Estimated by a model fitted to DFT

Compound	Symmetry	Case	Method	Remark	Result
monoclinic HfO2	P21/c	interstitial Cu next to interstitial Cu	surrogate HSE06	shallow levels aren't counted	charge-state transition level (3+/2+) referenced to the VBM 2.18 eV
w-aluminum nitride	-	Lu_Al-H_i associate	ML-predicted HSE06	shallow levels aren't counted	charge-state transition level (1+/1-) referenced to the VBM 3.3 eV